At the ML-DFT-r2SCAN level, W in dilute solid solution in face-centered cubic rhodium shows an enthalpy of solution from the pure element of -1.14 eV.

According to ML-DFT-r2SCAN, a dilute Sb solute in Hf (P63/mmc) has an enthalpy of solution from the pure element of -0.86 eV.

At the ML-DFT-r2SCAN level, Sb in dilute solid solution in fcc tin shows an enthalpy of solution from the pure element of 0.18 eV.

According to ML-DFT-r2SCAN, a dilute Si solute in Ir (Fm-3m) has an enthalpy of solution from the pure element of -0.43 eV.

At the ML-r2SCAN+rVV10 level, a dilute Al solute in Sb (R-3m) shows an enthalpy of solution from the pure element of 0.34 eV.

At the ML-DFT-r2SCAN level, a dilute La solute in V (P63/mmc) shows an enthalpy of solution from the pure element of 3.41 eV.

According to ML-DFT-r2SCAN, a dilute Mo solute in Sc (P6/mmm) has an enthalpy of solution from the pure element of 0.92 eV.

According to ML-DFT-r2SCAN, Si in dilute solid solution in gold (Au) (Fm$\bar{3}$m, No. 225) has an enthalpy of solution from the pure element of 0.98 eV.